Surrogate-model predictions

## Fm-3m TiN(100) on I4/mmm VNi3(112)
estimated r2SCAN+rVV10 results
separation work: 2.63 J m⁻²